According to ML-r2SCAN, Sr2Ni2Ge3P4Pt5 in Pm-3m has a plasma energy ħω_p of 3.67 eV. At the ML-r2SCAN level, the Na-Ag compound Na3Ag in Pmmn shows a plasma energy ħω_p of 4.93 eV. At the ML-r2SCAN level, Sc4CuGe8 in Pmm2 shows a plasma energy ħω_p of 4.36 eV. According to ML-r2SCAN+rVV10, the zirconium lanthanum arsenide ZrLa4As5 in Immm has a plasma energy ħω_p of 2.62 eV. At the ML-r2SCAN level, the yttrium cobalt sulfide Y7CoS5 in Cmcm shows a plasma energy ħω_p of 2.30 eV. According to ML-r2SCAN, the Li-Sn compound Li5Sn in P6/mmm has a plasma energy ħω_p of 4.13 eV. At the ML-r2SCAN level, the actinium vanadium nitride Ac3VN5 in I4/mcm shows a plasma energy ħω_p of 1.91 eV. At the ML-r2SCAN level, the Zr-Ti-Cu compound Zr2TiCu in Ama2 shows a plasma energy ħω_p of 2.46 eV. According to ML-r2SCAN, the La-Y-Cu-Au compound La4Y4Cu3Au3 in C2/m has a plasma energy ħω_p of 2.35 eV. According to ML-r2SCAN, the V-Ga-Ru compound V4GaRu3 in Pmmm has a plasma energy ħω_p of 3.62 eV. At the ML-r2SCAN level, Y8TiRh10C in R3m shows a plasma energy ħω_p of 3.07 eV. According to ML-r2SCAN, the Ca-Ti-Ga-Au compound Ca2Ti2Ga3Au3 in I4mm has a plasma energy ħω_p of 2.75 eV. At the ML-r2SCAN level, La2Rh7 in R-3m shows a plasma energy ħω_p of 3.37 eV. According to ML-r2SCAN, Y4Mg9Zn2OsPt4 in P4/mmm has a plasma energy ħω_p of 3.70 eV. At the ML-r2SCAN level, the lithium nickel platinum hydride Li2NiPtH6 in R-3 shows a plasma energy ħω_p of 5.16 eV. At the ML-r2SCAN level, the La-Ni-Rh-Ga compound La2Ni4RhGa3 in P-4m2 shows a plasma energy ħω_p of 3.40 eV. According to ML-r2SCAN+U+rVV10, the silver chromium chloride Ag2CrCl6 in P-1 has a plasma energy ħω_p of 0.94 eV. According to ML-r2SCAN, the calcium rhodium zinc germanide Ca2Rh4ZnGe3 in P-4m2 has a plasma energy ħω_p of 3.81 eV. According to ML-r2SCAN, Cu6InSn in Pmm2 has a plasma energy ħω_p of 7.57 eV. According to ML-r2SCAN, the Mg-W-Ru compound Mg5WRu6 in Immm has a plasma energy ħω_p of 4.49 eV. At the ML-r2SCAN level, La2Al8Si4Sb in Cmmm shows a plasma energy ħω_p of 4.10 eV. At the ML-r2SCAN level, MnFe2Zn6 in P21 shows a plasma energy ħω_p of 3.51 eV. At the ML-r2SCAN level, the titanium silver nitride Ti4AgN2 in Cmcm shows a plasma energy ħω_p of 2.88 eV. At the ML-r2SCAN level, the strontium niobium aluminum germanide Sr2NbAl3Ge4 in P-4m2 shows a plasma energy ħω_p of 4.03 eV. At the ML-r2SCAN level, Mg5Hg3 in P63/mcm shows a Drude plasma frequency calculated with r2SCAN of 5.34 eV. According to ML-r2SCAN, the Hf-Nb-Mn compound HfNbMn in I4mm has a plasma energy ħω_p of 4.76 eV. According to ML-r2SCAN, Sr6Tm4Ga3Si2Ru15 in R3 has a plasma energy ħω_p of 2.20 eV. According to ML-r2SCAN, the La-Mo-Al compound La2MoAl7 in P-4m2 has a plasma energy ħω_p of 2.57 eV. At the ML-r2SCAN, from the Fermi surface level, the Rh-Pd compound Rh2Pd in P-3m1 shows a mean plasma frequency of 7.61 eV. According to ML-r2SCAN, the Sr-Pd-Sn compound SrPd2Sn2 in P21/m has a plasma energy ħω_p of 4.62 eV. At the ML-r2SCAN level, the zirconium titanium gallium carbide Zr5Ti35Ga16C24 in C2 shows a plasma energy ħω_p of 2.27 eV. According to ML-r2SCAN, the cobalt germanide Co7Ge4 in Cmcm has a plasma energy ħω_p of 2.48 eV.